A fitted model's guesses for real and hypothetical materials (not first-principles results):

| compound | symmetry | method | Poisson ratio |
|---|---|---|---|
| Na2CuTe2 | Ibam | ML-r²SCAN+rVV10 | 0.350 |
| SrSn₅ | P6/mmm, No. 191 | ML-r2SCAN | 0.330 |